formula & theory & remark & result \\
\hline
amorphous TiO2-BaO (molar ratio 75:25) & ML-r2SCAN+rVV10 & a learned potential made the glass & Young's modulus 86 GPa \\
β-(InxGa1−x)2O3 (x = 0.125)/β-Al0.25In0.5Ga1.25O3 heterostructure, strained to β-Al0.25Ga1.75O3 (001) & an ML model of a dielectric-dependent hybrid + SOC & this method failed a lab check & hole barrier from the first layer into the second -0.19 eV \\